- layered perovskite BaLa2In2O7, chlorine incorporated on the oxygen sublattice (ClO): ML-HSE06 (remark: further charges may be stable) transition level above valence band (+1/0) 4.0 eV
- strontium chloride (SrCl2) (space group #62), interstitial chlorine (Cl(i)): ML-r2SCAN with HSE06 band edges (remark: further charges may be stable) transition level above valence band (+1/0) 2.0 eV
- aluminum rhodium telluride (Al3RhTe4) (space group #215), interstitial rhodium (Rh(i)): ML-DD-RSH-CAM (remark: further charges may be stable) transition level above valence band (+1/0) 0.7 eV
- MgZn3S4 (space group I-42m), Al on Mg's site: ML-r2SCAN with HSE06 band edges (remark: further charges may be stable) transition level above valence band (+1/0) 3.6 eV
- barium zinc platinum telluride (BaZnPtTe3) (space group #10), aluminum incorporated on the zinc sublattice (AlZn): ML-HSE06 (remark: further charges may be stable) transition level above valence band (+1/0) 0.9 eV
- arsenic(III) sulfide (As2S3) (space group #2), oxygen incorporated on the arsenic sublattice (OAs): ML-DD-RSH-CAM (remark: further charges may be stable) transition level above valence band (+1/0) 1.0 eV
- CCdTS (Cu2CdSnS4) (space group #121), tin-on-copper antisite (SnCu): ML-r2SCAN with HSE06 band edges (remark: further charges may be stable) transition level above valence band (+1/0) 1.1 eV
- AgCu2SbS4 (space group #121), cadmium incorporated on the silver sublattice (CdAg): ML-HSE06 (remark: further charges may be stable) transition level above valence band (+1/0) 0.7 eV